Machine-learning estimates, not calculations

When Pm-3m HfIr3(111) on Fm-3m Pd(100) is calculated with surrogate r²SCAN+rVV10, the interfacial work of separation is 4.46 J/m2.

When Pb(100) [Fm-3m]/TlInTe2(100) [I4/mcm] is calculated with surrogate r²SCAN+rVV10 (remark: this method failed a lab check: work of separation), the interfacial work of separation is 0.44 J/m2.

When TaRu(101) [P4/mmm]/In(001) [I4/mmm] is calculated with surrogate r²SCAN+rVV10, the interfacial work of separation is 2.43 J/m2.

When Pm-3m HoTl(100) on I4/mmm Na4OI2(001) is calculated with surrogate r²SCAN+rVV10 (remark: this method failed a lab check: work of separation), the interfacial work of separation is 0.48 J/m2.

When V3Sb(100) [Pm-3n]/BaTiF6(01-12) [R-3m] is calculated with surrogate r²SCAN+rVV10 (remark: this method failed a lab check: work of separation), the interfacial work of separation is 1.11 J/m2.

When Pm-3n Nb3Au(100) on Pm-3m NdCd(110) is calculated with surrogate r²SCAN+rVV10, the interfacial work of separation is 2.79 J/m2.

When ZrB12(110) [Fm-3m]/Mo2GaC(0001) [P6_3/mmc] is calculated with surrogate r²SCAN+rVV10, the interfacial work of separation is 4.84 J/m2.

When ZnTe(111)B [F-43m]/PbS(111) [Fm-3m] is calculated with surrogate r²SCAN+rVV10, the interfacial work of separation is 0.64 J/m2.

We ran surrogate r²SCAN+rVV10 on Cmcm LaRh(010) on R-3 Pd20Te7(11-20) and found that its interfacial work of separation is 2.27 J/m2.

We ran surrogate r²SCAN+rVV10 on Pm-3m SrTl(110) on I-42d CuAlS2(101) (remark: this method failed a lab check: work of separation) and found that its interfacial work of separation is 1.25 J/m2.

When Si3Ge(210) [P-4m2] [diamond structure (310)]/TaBO4(110) [I4_1/amd] is calculated with surrogate r²SCAN+rVV10, the interfacial work of separation is 1.42 J/m2.

We ran surrogate r²SCAN+rVV10 on HoTl(111) [Pm-3m]/Fe4N(111) [Pm-3m] and found that its interfacial work of separation is 3.34 J/m2.

When Mo3Ge(111) [Pm-3n]/Pt(111) [Fm-3m] is calculated with surrogate r²SCAN+rVV10, the interfacial work of separation is 4.9 J/m2.

We ran surrogate r²SCAN+rVV10 on AuSn4(010) [Ccce]/TaRu(101) [P4/mmm] and found that its interfacial work of separation is 2.58 J/m2.

We ran surrogate r²SCAN+rVV10 on SrHg(100) [Pm-3m]/Mg(0001) [P6_3/mmc] and found that its interfacial work of separation is 1.49 J/m2.

We ran surrogate r²SCAN+rVV10 on ZnSe(110) [F-43m]/PbClF(001) [P4/nmm] and found that its interfacial work of separation is 0.22 J/m2.